According to ML-r²SCAN, Al4Be3Pd (space group #146) has a shear modulus of 60 GPa. According to ML-r²SCAN, pyrite IrS2 has a mean linear thermal expansion at 300 K of 7.2 ppm/K. At the ML-r²SCAN+rVV10 level, amorphous Ta2O5–WO3–SiO2–TiO2 (37 mol% Ta2O5, 31.5 mol% WO3, 17.8 mol% SiO2, 13.7 mol% TiO2) (remark: a learned potential made the glass) shows a formation energy of -2.83 eV/atom. At the ML-r²SCAN level, amorphous Nb76Y24 oxynitride with 20% N (remark: a learned potential made the glass) shows a static dielectric constant of 26.1. According to ML-r²SCAN, Ag2InNb8Ta6Y7 (space group #12) has a formation energy of -0.01 eV per atom. At the ML-HSE level, the (10-11) surface of AcLa6Cl3O9 (space group R-3) (from the bulk band edges) shows an ionization energy of 5.93 eV. At the ML-r²SCAN level, YSb on GaN (10-10) shows an interface energy of 0.85 J/m². At the ML-r²SCAN level, Cu4VZr (space group #216) shows a bulk modulus of 144 GPa. According to ML-r²SCAN with HSE06 band edges, Zr3Au on 3C-SiC(001) (remark: this method failed a lab check) has an electron barrier of 0.30 eV. According to ML-r²SCAN+rVV10 with HSE06 band edges, the 1T-TaS2/ML WSi2N4 contact (remark: this method failed a lab check) has an electron barrier of 2.18 eV. At the ML-r²SCAN level, GeNi2Tm6 (space group #71) shows a bulk modulus of 68 GPa. At the ML-r²SCAN level, dilute-limit Cu incorporation in Ag (space group #225) shows a heat of solution from its element of 0.42 eV. At the ML-HSE level, Co2Se17SiTa4V3 (space group #12) shows a predicted band gap of 0.00 eV. At the ML-r²SCAN with HSE06 band edges level, the point defect Br_Te in Al2O6SrTe (space group #15) (at the allowed chemical potentials that minimize its formation energy) (remark: further charges may be stable) shows a formation energy with Fermi level in mid gap of 2.27 eV. According to ML-r²SCAN, B2Co7Sc3 (space group #164) has a predicted band gap of 0.00 eV. At the ML-r²SCAN level, a Sn3Ca electrode on ZrO2 (remark: a learned potential made the glass; this method failed a lab check) shows an effective work function of 3.67 eV.